Calculated results with some random noise added

Compound; Space group; Case; Method; Remark; Result
cubic BN; -; interstitially diffusing Co, q = 0, unpaired electrons: 1; approximate HSE06; -; migration barrier (in all three dimensions) 0.93 eV
monoclinic HfO2; -; Ca_Hf-Li_i pair; approximate HSE06; the host may rearrange around Ca_Hf(0); binding energy of the neutral pair 4.54 eV
4H-SiC; P63mc; As on Si's site next to N on C's site; approximate HSE06; -; ε(+1/0) above the valence band maximum 1.88 eV
monoclinic ZrO2; P21/c; Ge_Zr-N_O complex; approximate HSE06; the host may rearrange around N_O(+3); stabilization energy of the pair in Ge_Zr(0) + N_O(+3) → Ge_Zr–N_O(+3) 2.39 eV
alpha-quartz SiO2; P3221; nearest-neighbour pair of the Ge_Si substitutional defect and one F atom in place of a host O atom; approximate HSE06; the host may rearrange around F_O(0); binding energy in the neutral charge state 1.75 eV
diamond-cubic Ge; Fd-3m; complex of C on the Ge sublattice and the F interstitial at nearest-neighbour separation; approximate HSE06; -; binding energy for all-neutral constituents -0.07 eV
Cu2O; Pn-3m; migration of interstitial arsenic, cuprite, charge +1; approximate r2SCAN; The lowest form's or the saddle's largest moves, in the smaller cell and then in HSE06, add up to over 0.8 Å, so HSE06's value is less sure; activation energy for migration (in all three dimensions) 0.32 eV
SrTiO3; -; vacancy-mediated S_O (V_O partner) carrying total charge +2, tetragonal; approximate r2SCAN; -; activation energy for migration (in all three dimensions) 0.78 eV
hexagonal La2O3; -; complex of a Ge_La substitution and substitutional Hf on the La sublattice; approximate HSE06; "the host may rearrange around Ge_La–Hf_La(0); the host may rearrange around Ge_La–Hf_La(-2)"; transition level above valence band (0/-2) 4.02 eV
α-Al2O3; -; Zn-on-Al substitution and the V_O defect side by side; approximate HSE06; at or just beyond a band edge in HSE06; ε(-1/-2) measured down from the conduction band edge -0.42 eV
zinc-blende InP; -; complex of a magnesium atom occupying an indium site and substitutional magnesium on the indium sublattice; approximate HSE06; the host may rearrange around Mg_In–Mg_In(0); position of the 0/-2 level above the VBM -0.16 eV
Hf0.5Zr0.5O2 in hafnia's polar orthorhombic form, with Hf and Zr in alternate (001) planes; -; Li(i)^+1; approximate r2SCAN; -; migration energy (along [1 0 0]) 1.66 eV
GaAs; F-43m; Sn_i in the 0 charge state, zinc-blende; approximate HSE06; The lowest form's or the saddle's largest moves, in the smaller cell and then in HSE06, add up to over 0.8 Å, so HSE06's value is less sure; diffusion barrier (in all three dimensions) 0.66 eV
SnO; P4/nmm; migration of interstitial Al, tetragonal, charge +1; approximate r2SCAN; r2SCAN's barrier changed by +0.39 eV from the smaller supercell to the larger, so it may not be converged in the cell's size; migration barrier (within the (0 0 1) plane) 2.33 eV
zircon (ZrSiO4); -; La at a site normally held by Zr adjacent to a single Al atom replacing Si; approximate HSE06; -; neutral-state association energy 0.29 eV
wurtzite AlN; -; Ge at a site normally held by Al next to an empty Al lattice site; approximate HSE06; v_Al can rearrange into a lower defect; stabilization energy of the pair in Ge_Al(+1) + v_Al(-1) → Ge_Al–v_Al(0) 1 eV